Q: What does ML-r²SCAN give for non-crystalline Sn0.66Pb0.22W0.12O1.9 (remark: a learned potential made the glass)?
A: The static dielectric constant is 16.5.

Q: What does ML-r²SCAN give for Sr3PtAl3Ge2 in No. 189?
A: The shear modulus is 41.2 GPa.

Task: estimate the ML-r²SCAN result for non-crystalline SiLaAlOxNy (Si:La:Al = 51:46:3, O:N = 88:12) (remark: a learned potential made the glass).
Answer: formation energy -3.10 eV/atom

Q: What does ML-HSE give for Sr3Mg2As2Pd3 in No. 146?
A: The predicted band gap is 0.00 eV.

Task: estimate the ML-r²SCAN result for Cs2PbSi in I-42d.
Answer: hole mass 1.98 m_e

Q: What does ML-r²SCAN+rVV10 give for non-crystalline AlLaSiOxNy (Al:La:Si = 46:34:20, O:N = 84:16) (remark: a learned potential made the glass)?
A: The formation energy is -3.04 eV/atom.

Task: estimate the ML-r²SCAN result for TaNb3Cr4 in Pmmm.
Answer: bulk modulus 191 GPa

Task: estimate the ML-r²SCAN+rVV10 result for non-crystalline SiBOxNy (Si:B = 76:24, O:N = 58:42) (remark: a learned potential made the glass).
Answer: formation energy -1.99 eV/atom